Learned estimates of DFT results (not first-principles results).

* amorphous Ta–Mg–O (24.6 at.% Ta, 6.9 at.% Mg and 68.5 at.% O): ML-r2SCAN+rVV10 (remark: a learned potential made the glass) Young modulus 98 GPa
* Ba2Ti2O5 (P4/mmm, no. 123): ML-r2SCAN+U ΔHf -3.16 eV atom⁻¹
* amorphous Hf–Si–Bi–O–N (26 at.% Hf, 6.3 at.% Si, 4.8 at.% Bi, 45.3 at.% O and 17.6 at.% N): ML-r2SCAN with HSE06's shift (remark: a learned potential made the glass; this method failed a lab check) estimated Tauc band gap 3.54 eV
* Mg2(SO4)S (Pna2_1, no. 33): ML-r2SCAN+U effective mass of a hole (m*h) 4.0 m0